Output of a DFT surrogate for real and hypothetical materials (not calculations):

Formula	Symmetry	System	Functional	Ionization potential [eV]
BaPbF6	R-3m	(0001) facet, from the bulk band edges	ML-HSE	10.50